Provenance: each value below was estimated by a machine-learned model emulating the named method, and none was calculated or measured. Some random noise has been added.

Result for the Ca-Pt pair (Ca_Ge–Pt_i) in α-quartz GeO2, ML-predicted HSE06 level, binding energy (positive if they attract) (between neutral defects): 6.9 eV.
The value we adopt for the ML-predicted r²SCAN solute segregation energy (energy with the dopant at its preferred interface site less that with it in the semiconductor) of the O_i defect at the Si(100) face beneath a layer of PdGa (remark: an idealized interface) is about -0.24 eV.
According to ML-predicted r²SCAN+rVV10, the relaxed work of separation (cost per unit area of detaching the film, with the impurity on the more favourable face) for the Sn(100)/RuB2(210) (ruthenium diboride structure) boundary decorated with 9.4e14 atoms/cm² of Cl (remark: this method has passed no lab check, and failed one on pairs that react) equals about 0.2 J/m2.
Evaluating the interfacial work of separation for Cd(0001) on B-terminated ScB2(11-21) (aluminium diboride structure) with 1.3e15 atoms/cm² of S trapped beneath the film (remark: not checked against measurements) with ML-predicted r²SCAN gives 0.7 J/m2.
The ML-predicted HSE06 functional places the binding energy (positive if they attract) (between neutral defects) for a Se-for-O substitution neighboring Na in an interstitial position in indium gallium zinc oxide InGaZnO$_{4}$ (P2/m, ordered arrangement of the alloy atoms) at -0.3 eV.
The relaxed adhesion energy (work per area to split the interface, minimized over which surface keeps the impurity) that ML-predicted r²SCAN+rVV10 assigns to an interface holding C at a dose of 6.0e14 cm^-2 between Au(111) and B-terminated NbB2(0001) (aluminium diboride structure) (remark: this method has passed no lab check, and failed one on pairs that react) is 0.6 J/m2.
We report the ML-predicted HSE06 binding energy (positive if they attract) (between neutral defects) for F on O's site next to P on O's site in rutile GeO2 (P42/mnm) as about 1.84 eV.
Turning to Cu(111) bonded to MoO3(100) (molybdite structure) with Zr at an areal density of 3.5 nm^-2 in between (remark: this method failed a lab check: a work of adhesion's change between two substrates), the ML-predicted r²SCAN+rVV10 relaxed adhesion energy (work per area to split the interface, minimized over which surface keeps the impurity) amounts to 0.92 J/m2.
The short answer is that the ML-predicted HSE06 association energy for neutral defects (isolated defects minus complex) for a defect pair of the Cl interstitial and the Nb interstitial (Cl$_{i}$–Nb$_{i}$) in α-quartz germanium(IV) oxide is 4.8 eV.
The ML-predicted r²SCAN data give the segregation energy (negative when the best interface site is more stable than a site inside the semiconductor) for a single Sc interstitial at the interface that Si(111) forms with Ir (remark: an idealized interface) as about -3.2 eV.
ML-predicted r²SCAN+rVV10 work of separation after relaxation for Cu3Au(111) on CaF2(111) (fluorite structure) with H at a coverage of 3/4 ML between them (remark: this method failed a lab check: a work of adhesion's change between two substrates): 0.4 J/m2.
For Au(111) on MoC(10-10) (tungsten carbide structure) with O at a dose of 1.2e15 cm^-2 where the two meet (remark: not checked against measurements), the ML-predicted r²SCAN relaxed work of adhesion is 0.0 J/m2.
